Neural-network predictions (not calculations)

ML-HSE06 + spin-orbit coupling gives the Ge/Zn0.3125Mg0.6875S0.5Se0.5 heterojunction, strained to ZnSe (001) (remark: this method failed a lab check) a VBO (Ge relative to Zn0.3125Mg0.6875S0.5Se0.5) of 2.31 eV.